# ML estimates for known or invented materials

crystal & space group & method & result \\
\hline
ZnBi$_4$As$_4$O & R3m & ML-GW (G0W0@r²SCAN) & estimated energy band gap 0.32 eV \\
C$_{30}$H$_{36}$Br$_2$N$_2$O$_4$(010) slab & P$\bar{1}$ & ML-r²SCAN & surface formation energy 0.04 J m⁻² \\